Surrogate-model predictions

tetragonal MoO2(100)/rhombohedral LaCuO2(01-12) junction
functional: ML-predicted r²SCAN+rVV10
remark: this method failed a lab check: work of separation
work of separation: 0.8 J/m²

tetragonal Hf2Ge(112)/cubic LaPt2(111) junction
functional: ML-predicted r²SCAN+rVV10
work of separation: 3.68 J/m²

orthorhombic ThSe2(100)/tetragonal Ca4P2O(001) junction
functional: ML-predicted r²SCAN+rVV10
work of separation: 0.47 J/m²

Pt(001)/Al-terminated AlB2(0001)
functional: ML-predicted r²SCAN+rVV10
remark: this method has passed no lab check, and failed one on pairs that react
work of separation: 5.86 J/m²

cubic SrO(100)/orthorhombic Ca2Sn(001) junction
functional: ML-predicted r²SCAN+rVV10
work of separation: 0.71 J/m²

cubic LiI(110)/tetragonal CdSnP2(101) junction
functional: ML-predicted r²SCAN+rVV10
work of separation: 0.43 J/m²

orthorhombic YSi(111)/hexagonal RhTe(10-10) junction
functional: ML-predicted r²SCAN+rVV10
work of separation: 1.63 J/m²

tetragonal Ta5Si3(101)/tetragonal Ta2B(211) junction
functional: ML-predicted r²SCAN+rVV10
work of separation: 4.69 J/m²

cubic LaPt2(111)/cubic Ir(100) junction
functional: ML-predicted r²SCAN+rVV10
work of separation: 4.3 J/m²

Pnma HfSi(001) on Fd-3m Gd2Ti2O7(100)
functional: ML-predicted r²SCAN+rVV10
remark: this method failed a lab check: work of separation
work of separation: 1.31 J/m²

Mg(0001)/Ti2N(110)
functional: ML-predicted r²SCAN+rVV10
remark: this method has passed no lab check, and failed one on pairs that react
work of separation: 2.2 J/m²

tetragonal BaNb4O6(100)/hexagonal LiPd(10-11) junction
functional: ML-predicted r²SCAN+rVV10
work of separation: 2.39 J/m²